Predictions of a model fitted to DFT for known or invented materials (not calculations).

Compound  Theory  Remark  E_form [eV/atom]
amorphous ZrGeTe (atomic ratio Zr:Ge:Te = 59:24:17)  ML-r2SCAN+rVV10  a learned potential made the glass  -0.7
amorphous Al₃₆.₇Sr₄.₁O₅₉.₂  ML-r2SCAN+rVV10  a learned potential made the glass  -3.2
amorphous FeCoSiP (atomic ratio Fe:Co:Si:P = 35:28:9:28)  ML-r2SCAN  a learned potential made the glass  -0.2
amorphous Si₁₄.₄Zn₁₂.₉Ga₄.₈W₄.₈O₆₃.₂  ML-r2SCAN+rVV10  a learned potential made the glass  -2.3
amorphous Ni43Hf33Ga24 oxide  ML-r2SCAN+rVV10  a learned potential made the glass  -2.6
amorphous ZrF (atomic ratio Zr:F = 96:4, ρ = 2.408 g/cm³)  ML-r2SCAN+rVV10  a learned potential made the glass  0.0
amorphous CoHfBC (atomic ratio Co:Hf:B:C = 61:20:15:4)  ML-r2SCAN  a learned potential made the glass  -0.1
amorphous Te₁₆.₇Ta₁₄.₂O₆₉  ML-r2SCAN+rVV10  a learned potential made the glass  -2.0
amorphous GeSbTeS (atomic ratio Ge:Sb:Te:S = 32:26:22:20)  ML-r2SCAN+rVV10  a learned potential made the glass  0.0
amorphous Al₁₈.₈Sn₁₅.₄Zn₃.₄O₆₂.₄  ML-r2SCAN+rVV10  a learned potential made the glass  -2.4
amorphous FeZrB (atomic ratio Fe:Zr:B = 63:21:16)  ML-r2SCAN  a learned potential made the glass  0.0
amorphous Ga7In3Te90  ML-r2SCAN+rVV10  a learned potential made the glass  0.0
amorphous NiTa (atomic ratio Ni:Ta = 81:19)  ML-r2SCAN  a learned potential made the glass  -0.1
amorphous Ga61Fe25Mg14 at 2.151 g/cm³  ML-r2SCAN+rVV10  a learned potential made the glass  0.1
amorphous B52Ti28Zr15Lu5 oxide  ML-r2SCAN+rVV10  a learned potential made the glass  -3.0
amorphous Si₂₈.₂Hf₃.₇B₁.₇O₆₆.₄  ML-r2SCAN+rVV10  a learned potential made the glass  -3.0
amorphous Zr92Co8 oxide  ML-r2SCAN+rVV10  a learned potential made the glass  -3.6
amorphous Al₂₄.₇Y₁₀.₆Hf₃.₉O₆₀.₈  ML-r2SCAN+rVV10  a learned potential made the glass  -3.5
amorphous Si57Ni43 oxynitride with 35% N  ML-r2SCAN+rVV10  a learned potential made the glass  -1.9
amorphous Hf62Al25Y9Nb4 oxynitride with 65% N  ML-r2SCAN+rVV10  a learned potential made the glass  -2.3
amorphous Si₁₈.₂Sc₉.₄Hf₇.₃O₆₅.₁  ML-r2SCAN+rVV10  a learned potential made the glass  -3.3
amorphous Ga₃₃.₅Si₅.₄O₆₁.₁  ML-r2SCAN+rVV10  a learned potential made the glass  -2.1
amorphous Ir oxynitride with 7% N  ML-r2SCAN+rVV10  a learned potential made the glass  -1.0
amorphous Al–La–B–O–N (29.5 at.% Al, 9.5 at.% La, 6.4 at.% B, 27.3 at.% O and 27.3 at.% N)  ML-r2SCAN+rVV10  a learned potential made the glass  -2.3